Estimated by a model fitted to DFT

crystal	method	remark	work of separation [J/m²]
cubic Pd(100)/orthorhombic SiS2(110) interface	ML-estimated r2SCAN+rVV10	this method failed a lab check: work of separation	1
tetragonal WB(001)/orthorhombic Co2Si(100) interface	ML-estimated r2SCAN+rVV10	-	5.1
R-3 ZnTiO3(0001) on P312 SrGeTeO6(0001)	ML-estimated r2SCAN+rVV10	-	1.3
tetragonal Mg2NF(101)/trigonal SrMg2N2(0001) interface	ML-estimated r2SCAN+rVV10	-	0.9
tetragonal IrO2(100)/tetragonal TiH2(112) interface	ML-estimated r2SCAN+rVV10	-	4.8
tetragonal Fe2B(101)/cubic Ag(111) interface	ML-estimated r2SCAN+rVV10	-	2.3
rhombohedral Bi(0001)/tetragonal La2BiO2(101) interface	ML-estimated r2SCAN+rVV10	-	0.6
orthorhombic CaZrO3(100)/cubic CdTe(110) interface	ML-estimated r2SCAN+rVV10	-	0.5
I4/m Ti5Se4(110) on R-3c GaBO3(10-14)	ML-estimated r2SCAN+rVV10	this method failed a lab check: work of separation	0.8
orthorhombic MgSiN2(010)/orthorhombic Ca2Ge(001) interface	ML-estimated r2SCAN+rVV10	-	1.1
R-3m LiCoO2(0001) on Pn-3m Ag2O(110)	ML-estimated r2SCAN+rVV10	-	1.7
hexagonal MgB2(0001)/orthorhombic ThSe2(001) interface	ML-estimated r2SCAN+rVV10	this method failed a lab check: work of separation	1.6